Machine-learning estimates, not calculations

TlAgTe(001) with a Ni3Ge(111) overlayer | ML-predicted r2SCAN+rVV10 (remark: this method failed a lab check: work of separation) | work of separation: 1.67 J/m²
C2/m Ni3Sn4(001) on P63/mmc VP(10-10) | ML-predicted r2SCAN+rVV10 | work of separation: 1.88 J/m²
CuGaSe2(110) with a MgAu(110) overlayer | ML-predicted r2SCAN+rVV10 (remark: this method failed a lab check: work of separation) | work of separation: 1 J/m²
Fm-3m Rh(111) on I-42d ZnSnAs2(110) | ML-predicted r2SCAN+rVV10 (remark: this method failed a lab check: work of separation) | work of separation: 2.86 J/m²
trigonal La2O3(0001) with a ZrTe5(010) overlayer | ML-predicted r2SCAN+rVV10 (remark: this method failed a lab check: work of separation) | work of separation: 0.32 J/m²
Cu2HgSiSe4(010) with a body-centered cubic W(110) overlayer | ML-predicted r2SCAN+rVV10 (remark: this method failed a lab check: work of separation) | work of separation: 2.1 J/m²
Cmc21 WP2(021) on Pnma Co2Si(001) | ML-predicted r2SCAN+rVV10 | work of separation: 3.29 J/m²
MgAg(111) with an Al(100) overlayer | ML-predicted r2SCAN+rVV10 | work of separation: 1.93 J/m²
TiSi2(010) [Cmcm] with a Nb5Te4(110) overlayer | ML-predicted r2SCAN+rVV10 | work of separation: 1.84 J/m²
Y5Ge3(0001) with a HfB2(0001) overlayer | ML-predicted r2SCAN+rVV10 | work of separation: 3.4 J/m²
Ir(110) with a Ti2Se(110) overlayer | ML-predicted r2SCAN+rVV10 | work of separation: 5.51 J/m²
Fd-3m NdPt2(100) on Pm-3m TiRu(100) | ML-predicted r2SCAN+rVV10 | work of separation: 4.09 J/m²